VPt contact to Si(111)
functional: ML-r2SCAN with HSE06 band edges
remark: this method failed a lab check
n-type Schottky barrier: 0.65 eV

Mo3Ga on CdSe(000-1)
functional: ML-r2SCAN with HSE06 band edges
remark: this method failed a lab check
n-type Schottky barrier: 0.23 eV

PdSb2 on 6H-SiC(0001)
functional: ML-r2SCAN with HSE06 band edges
remark: this method failed a lab check
n-type Schottky barrier: 1.22 eV

V<sub>3</sub>Sn contact to Si(111)
functional: ML-r2SCAN with HSE06 band edges
remark: this method failed a lab check
n-type Schottky barrier: 0.35 eV

Ti<sub>3</sub>Pt contact to InP(100)
functional: ML-r2SCAN with HSE06 band edges
remark: this method failed a lab check
n-type Schottky barrier: 0.34 eV

Hf<sub>5</sub>Si<sub>3</sub> contact to Si(111), with segregated Er
functional: ML-r2SCAN with HSE06 band edges
remark: this method failed a lab check; 4f levels left out
n-type Schottky barrier: 0.32 eV

CoGa contact to GaN(000-1)
functional: ML-r2SCAN with HSE06 band edges
remark: this method failed a lab check
n-type Schottky barrier: 0.68 eV

V<sub>3</sub>Pt contact to AlGaAs<sub>2</sub>(110)
functional: ML-r2SCAN with HSE06 band edges
remark: this method failed a lab check
n-type Schottky barrier: 0.81 eV